Neural-network predictions for possibly hypothetical materials:

Within ML-r2SCAN+rVV10, Si0.308B0.346N0.346:H glass (48 at.% H, ρ = 1.854 g/cm³) (remark: a learned potential made the glass) is found to have a formation energy relative to the pure elements of -0.3 eV/atom. amorphous Si64La31Al5 oxynitride with 31% N was studied in ML-r2SCAN+rVV10 (remark: a learned potential made the glass), where its formation energy relative to the pure elements equals -2.6 eV/atom. Within ML-r2SCAN+rVV10, Na37.3Si18.4O22.2N22.2 glass (remark: a learned potential made the glass) is found to have a formation energy relative to the pure elements of -1.7 eV/atom. Within ML-r2SCAN+rVV10, Se-Te-Ge-As glass (27 at.% Te, 11 at.% Ge and 7 at.% As, balance Se) (remark: a learned potential made the glass) is found to have a formation energy relative to the pure elements of 0.0 eV/atom.